Estimated by a model fitted to DFT

When the Ni–vacancy pair moving on the Hf sublattice in hafnium oxide [Pca21] (polar orthorhombic, +2 charge state) is calculated with ML-estimated HSE06 hybrid DFT, the migration barrier is 2.83 eV.
We ran ML-HSE06 hybrid DFT on Ti migration by the interstitial mechanism in Y2O3 [Ia-3] (bixbyite, charge +3) and found that its migration barrier is 1.9 eV.
When Ni at an interstitial site adjacent to a Si substitutional on Al (Ni_{i}–Si_{Al}) in theta-alumina [C2/m] is calculated with ML-estimated HSE06 hybrid DFT (remark: shallow levels aren't counted), the transition level above valence band (+1/-1) is 5.84 eV.
When Si on Ga's site next to interstitial Cl in zinc-blende GaP [F-43m] is calculated with ML-HSE06 hybrid DFT, the binding energy (positive if they attract) (Si_Ga(+1) + Cl_i(0) → Si_Ga–Cl_i(+1)) is 0.24 eV.
When a Mn substitutional on Al adjacent to a Ge substitutional on Al (MnAl–GeAl) in wurtzite aluminum nitride [P63mc] is calculated with ML-predicted HSE06 hybrid DFT (remark: shallow levels aren't counted), the transition level above valence band (0/-2) is 5.15 eV.
When P on Ca's site next to interstitial Co in CaF2 [Fm-3m] is calculated with surrogate HSE06 hybrid DFT (remark: shallow levels aren't counted), the transition level above valence band (0/-1) is 7.03 eV.
When a Zn substitutional on Ti adjacent to a Mg substitutional on Ti (ZnTi–MgTi) in anatase titanium dioxide is calculated with surrogate HSE06 hybrid DFT (remark: shallow levels aren't counted), the transition level above valence band (+1/0) is 0.77 eV.
When Ni at an interstitial site adjacent to substitutional S (Ni_{i}–S_{Si}) in diamond cubic silicon is calculated with ML-HSE06 hybrid DFT, the binding energy (positive if they attract) (S_Si(+2) + Ni_i(0) → S_Si–Ni_i(+2)) is 0.05 eV.
When Ta on In's site next to interstitial F in InGaZnO4 [P2/m] (an ordered alloy) is calculated with ML-predicted HSE06 hybrid DFT, the binding energy (positive if they attract) (Fermi level at the valence band's top) is -0.26 eV.
When a Cu substitutional on Zn adjacent to a Cd substitutional on Zn (CuZn–CdZn) in zincite (zinc oxide) is calculated with ML-estimated HSE06 hybrid DFT, the binding energy (positive if they attract) (between neutral defects) is 0.12 eV.
We ran estimated HSE06 hybrid DFT on a zirconium divacancy (VZr–VZr) in baddeleyite (zirconia) and found that its binding energy (positive if they attract) (v_Zr(-4) + v_Zr(-2) → v_Zr–v_Zr(-6)) is -0.1 eV.
When a Ta substitutional on B adjacent to a F substitutional on N (TaB–FN) in hexagonal boron nitride is calculated with ML-estimated HSE06 hybrid DFT (remark: shallow levels aren't counted), the transition level below conduction band (+3/+2) is 4.79 eV.
When Cl at an interstitial site adjacent to a Se substitutional on O (Cl_{i}–Se_{O}) in rock-salt magnesium oxide is calculated with ML-estimated HSE06 hybrid DFT, the binding energy (positive if they attract) (Fermi level at the valence band's top) is -0.21 eV.
We ran ML-estimated HSE06 hybrid DFT on As on O's site next to K on Ga's site in beta-Ga2O3 [C2/m] (remark: shallow levels aren't counted) and found that its transition level above valence band (-2/-3) is 3.78 eV.
We ran ML-predicted HSE06 hybrid DFT on Al on Zn's site next to W on Zn's site in ZnTe [F-43m] and found that its binding energy (positive if they attract) (Fermi level at the valence band's top) is -0.47 eV.
We ran ML-predicted HSE06 hybrid DFT on an I substitutional on O adjacent to an As substitutional on Si (IO–AsSi) in α-quartz silica [P3221] (remark: shallow levels aren't counted) and found that its transition level above valence band (0/-1) is 7.17 eV.